Values estimated by a neural network (not simulated directly)

ML-r2SCAN+D3 predicts that melt-quenched amorphous SbTeSe (atomic ratio Sb:Te:Se = 15:67:18) (remark: a learned potential made the glass) has a predicted band gap excluding tail states of 0.9 eV. ML-DFT-r2SCAN gives melt-quenched amorphous Si23.1La10.8Ta1O65 (remark: a learned potential made the glass) a predicted Eg including tail states of 4.5 eV.